compound & functional & remark & formation energy [eV/atom] \\
\hline
a-Ga-La-O-N (cation ratio Ga:La = 51:49, N/(N+O) = 0.28) & ML-r²SCAN & a learned potential made the glass & -2.34 \\
a-Si–Sb–Te–Se (6 at.% Si, 9 at.% Sb, 48 at.% Te and 37 at.% Se) & ML-r²SCAN+D3 & a learned potential made the glass & -0.01 \\
amorphous Sb51Si4Te33Ga12 & ML-r²SCAN+D3 & a learned potential made the glass & -0.05 \\
a-SiAlTaSrOx (Si:Al:Ta:Sr = 47:40:10:3) & ML-r²SCAN & a learned potential made the glass & -3.00 \\
a-Ge–As–Sb–Te–Se (32 at.% Ge, 9 at.% As, 24 at.% Sb, 24 at.% Te and 11 at.% Se) & ML-r²SCAN+D3 & a learned potential made the glass & 0.03 \\
a-Si–Sb–Te–Se (10 at.% Si, 8 at.% Sb, 41 at.% Te and 41 at.% Se) & ML-r²SCAN+D3 & a learned potential made the glass & -0.09 \\
a-Ge–Si–Te (7 at.% Ge, 22 at.% Si and 71 at.% Te) & ML-r²SCAN+D3 & a learned potential made the glass & 0.04 \\
a-AlSiLaOx (Al:Si:La = 42:37:21) & ML-r²SCAN & a learned potential made the glass & -3.20 \\
amorphous Mg60Sb40 oxide & ML-r²SCAN & a learned potential made the glass & -2.40 \\
a-Si–Se (52 at.% Si and 48 at.% Se) & ML-r²SCAN+D3 & a learned potential made the glass & -0.28 \\
amorphous Si54Fe46 oxynitride with 24% N & ML-r²SCAN & a learned potential made the glass & -2.18 \\
amorphous silicon tantalum oxide (Ta/(Si+Ta) = 0.24) & ML-r²SCAN & a learned potential made the glass & -2.93 \\
a-Ga–Ge–Te–S (13 at.% Ga, 11 at.% Ge, 16 at.% Te and 60 at.% S) & ML-r²SCAN+D3 & a learned potential made the glass & -0.26 \\
amorphous As94Sc6 oxynitride with 16% N & ML-r²SCAN & a learned potential made the glass & -1.65 \\
amorphous Al74La26 oxynitride with 24% N & ML-r²SCAN & a learned potential made the glass & -2.77 \\
a-Si–Sb–S (13 at.% Si, 11 at.% Sb and 76 at.% S) & ML-r²SCAN+D3 & a learned potential made the glass & -0.26 \\